Machine-learning estimates, not calculations

## P-6m2 TaN(10-10) on P6/mmm YCu5(10-10)
surrogate r²SCAN+rVV10 results
work of separation: 2.58 J m-2

## Ti2InN(0001) (P6_3/mmc)/Co2Al9(101) (P2_1/c) interface
surrogate r²SCAN+rVV10 results
work of separation: 4.13 J m-2

## Ti(0001) (P6_3/mmc)/BaCO3(100) (Pnma) interface
surrogate r²SCAN+rVV10 results
remark: this method failed a lab check: work of separation
work of separation: 1.43 J m-2

## Ni(001) on Ga2O3(0001) (corundum structure)
surrogate r²SCAN+rVV10 results
remark: this method failed a lab check: a work of adhesion's change between two substrates
work of separation: 1.85 J m-2

## Rh(111) deposited on V2O5(001)
surrogate r²SCAN+rVV10 results
remark: this method failed a lab check: a work of adhesion's change between two substrates
work of separation: 1 J m-2

## NaCl(100) (Fm-3m)/AgLaOS(001) (P4/nmm) interface
surrogate r²SCAN+rVV10 results
work of separation: 0.66 J m-2

## VP(10-10) (P6_3/mmc)/LaCu2(10-10) (P6/mmm) interface
surrogate r²SCAN+rVV10 results
work of separation: 2.66 J m-2

## PbTiO3(100) (Pm-3m)/Ba2PdF6(100) (Cmce) interface
surrogate r²SCAN+rVV10 results
work of separation: 1.52 J m-2

## LaRhO3(001) (Pnma)/Co3O4(110) (Fd-3m) interface
surrogate r²SCAN+rVV10 results
work of separation: 2.66 J m-2

## Fd-3m C(111) on R-3c TeO3(10-11)
surrogate r²SCAN+rVV10 results
work of separation: 4.23 J m-2

## P63/mmc Cd(0001) on R-3m CaCN2(01-12)
surrogate r²SCAN+rVV10 results
remark: this method failed a lab check: work of separation
work of separation: 0.45 J m-2

## P63/mmc Tm(0001) on P63/mmc Ti(10-11)
surrogate r²SCAN+rVV10 results
work of separation: 3.16 J m-2

## SrCuAs(11-20) (P6_3/mmc)/SrIn2P2(0001) (P6_3/mmc) interface
surrogate r²SCAN+rVV10 results
work of separation: 1.69 J m-2

## Dy2O2Te(102) (I4/mmm)/BaO2(001) (I4/mmm) interface
surrogate r²SCAN+rVV10 results
work of separation: 0.81 J m-2

## CaHI(001) (P4/nmm)/Cu2HgGeS4(001) (I-42m) interface
surrogate r²SCAN+rVV10 results
work of separation: 0.31 J m-2

## ThP(100) (Fm-3m)/InSe(0001) (P6_3/mmc) interface
surrogate r²SCAN+rVV10 results
remark: this method failed a lab check: work of separation
work of separation: 0.62 J m-2

## W(100) (Im-3m)/PrH2(110) (Fm-3m) interface
surrogate r²SCAN+rVV10 results
work of separation: 2.8 J m-2

## Ibam SiS2(010) on R-3m NaN3(01-12)
surrogate r²SCAN+rVV10 results
work of separation: 0.21 J m-2

## Fdd2 PtF4(100) on Pnma LaGaO3(110)
surrogate r²SCAN+rVV10 results
work of separation: 2.37 J m-2

## Bi(0001) on WSi2(110) (molybdenum disilicide structure)
surrogate r²SCAN+rVV10 results
remark: this method has passed no lab check, and failed one on pairs that react
work of separation: 1.2 J m-2

## TbMg(110) (Pm-3m)/ScSb(100) (Fm-3m) interface
surrogate r²SCAN+rVV10 results
work of separation: 1.5 J m-2

## MgAs4(100) (P4_12_12)/PbTiO3(100) (Pm-3m) interface
surrogate r²SCAN+rVV10 results
work of separation: 0.66 J m-2

## P42/mnm CoGa3(111) on P6222 NbGe2(0001)
surrogate r²SCAN+rVV10 results
work of separation: 2.43 J m-2

## Hf3Te2(001) (I4/mmm)/PrMg(100) (Pm-3m) interface
surrogate r²SCAN+rVV10 results
work of separation: 1.1 J m-2